Machine-learning estimates, not calculations

ML-HSE06 run on zinc-blende SiC, nearest-neighbor pair of interstitial H and Cl replacing a C atom (remark: shallow levels aren't counted) finished: energy of the +2/+1 transition above the valence band top = 1.71 eV